Within ML-r²SCAN, Hf3Lu on amorphous SiO2 (remark: a learned potential made the glass) is found to have an unrelaxed Wad of 3.3 J/m2.
Within ML-r2SCAN with HSE06 band edges, Rb vacancy in Rb2C2 (P-62m) (in the growth that favours it most) (remark: further charges may be stable) is found to have a midgap formation energy of 1.5 eV.